These calculated values have been blurred a little, so none is exact.

Approximate r2SCAN puts the charge-state transition level (2-/3-) referenced to the VBM for a vacancy of O next to a vacancy of Si in Si2N2O (Cmc21) (remark: v_O–v_Si(-3) may not be converged) at about 3.15 eV.
Our approximate r2SCAN estimate of the vacancy formation energy for diffusion of titanium-site tin via titanium vacancies in hexagonal Ti (P6_3/mmc, hcp) is 2.41 eV.
In this work, the ΔE_seg (bulk reference) for P substituting for Si in atomic layer 2 of the interface between amorphous Zr0.50Si0.50 and Si (site 2, coordinated by 1 Zr and 4 Si, sample 2) at the approximate r2SCAN (Ansatz, unrelaxed) level is -0.7 eV.
Next is K migration by the interstitial mechanism in MoS2 (P63/mmc, bulk 2H, charge +1) (remark: r2SCAN's barrier changed by -0.35 eV from the smaller supercell to the larger, so it may not be converged in the cell's size), where approximate r2SCAN puts the ΔEm for migration in the (0 0 1) plane at about 1.48 eV.
Approximate r2SCAN+rVV10 with HSE06 band edges conduction band lineup (LaAsTe measured from CuAlTe2) for LaAsTe (101)/CuAlTe2 (001): -0.8 eV.
Here the valence band lineup (ZnTe measured from CdS0.625Te0.375) for the junction between ZnTe and CdS1−xTex (x = 0.375) on a (001) GaSb substrate is given by approximate HSE06 with spin–orbit coupling as about 0.48 eV.
The table lists the approximate HSE06 interface segregation energy with respect to a bulk-like site in In0.5Al0.5As for substitutional Si on the Al or In site at the In0.5Al0.5As/InP(001) heterointerface (1.43×10¹⁴ per cm²) as -0.22 eV.
Using approximate r2SCAN+rVV10 with HSE06 band edges, we find that the valence band lineup (ZrSeS measured from PtS2) for PtS2 on ZrSeS (remark: this method failed a lab check: barrier for holes) is 0.51 eV.
For a germanium–vacancy defect pair (Ge_Si–V_Si) in Si-I (remark: the host may rearrange around Ge_Si–v_Si(-2)), approximate r2SCAN gives the charge-state transition level (-/2-) referenced to the VBM as 1.37 eV.
For a carbon–hydrogen defect pair (C_O–H_i) in monoclinic HfO2 (P2_1/c), the approximate HSE06 binding energy Eb (neutral defects, positive if bound) is 4.8 eV.
